A fitted model's guesses (not simulated directly).

- Mg<sub>5</sub>TeS<sub>4</sub> [I-4m2, No. 119], (100)-oriented surface: ML-r2SCAN+rVV10 predicted band gap at the surface 2.4 eV
- CdGaF<sub>5</sub> [C2/c, No. 15]: ML-r2SCAN + spin-orbit coupling energy separation of the spin-split valence bands 0.0 meV